Values estimated by a neural network for materials that may not exist.

Ag11 Ba1 Zn1 (space group C2/m, no. 12) by ML-r²SCAN -> reflectance (450 nm) 71.8 %
Ag1 Rh2 Sc8 (space group Cmmm, no. 65) by ML-r²SCAN -> reflectance (450 nm) 42.8 %
Sr3Co6Sn2 (space group Im-3m) by ML-r²SCAN -> reflectance (450 nm) 47.8 %
Au1 Pt2 Zr2 (space group P4/mbm, no. 127) by ML-r²SCAN -> reflectance (450 nm) 45.5 %